Task: estimate the ML-r2SCAN result for Zr3Pt2Zn3 (P-62m).
Answer: absorption cross section per unit volume of a small sphere in water from 400 to 700 nm 16.2 μm²/μm³

Task: estimate the ML-r2SCAN result for Ca2Ru2GeSi (P4mm).
Answer: absorption cross section per unit volume of a small sphere in water from 400 to 700 nm 16.7 μm²/μm³